# Machine-learning estimates for possibly hypothetical materials

[ML-r2SCAN] V₉Ge₁₄IrPd₇Rh₇ in Pm: imaginary part of the dielectric constant due to interband transitions at 0.75 eV = 35.0
[ML-r2SCAN+rVV10] Ca₄LaY₃Se₈ in R3̄m: imaginary part of the dielectric constant due to interband transitions at 0.75 eV = 2.47
[ML-r2SCAN] Y₃Ti₂Be₃B₃₆C in P2/m: imaginary part of the dielectric constant due to interband transitions at 0.75 eV = 17.1
[ML-r2SCAN] CaY₂Ni₄In₂ in C2/m: imaginary part of the dielectric constant due to interband transitions at 0.75 eV = 43.8